Q: What does ML-r2SCAN give for a HfNi2Ga contact to SiGe(001)?
A: The interface energy per unit area is 0.49 J/m^2.

Q: What does ML-r2SCAN give for Nb3Te4 on InGaP2(110)?
A: The interface energy per unit area is 0.66 J/m^2.